Surrogate-model predictions

Formula & Method & Work of separation W_sep [J/m²] \\
\hline
calcium hydride (100)/Ba₂HfS₄(001) & ML-estimated r²SCAN+rVV10 & 0.52 \\
gallium phosphide (110)/CaGe₂O₅(010) & ML-estimated r²SCAN+rVV10 & 0.63 \\
cubic lanthanum(100)/yttrium tetraboride (001) & ML-estimated r²SCAN+rVV10 & 5.07 \\
LaPd₃(100)/Co₂FeAl(100) & ML-estimated r²SCAN+rVV10 & 4.49 \\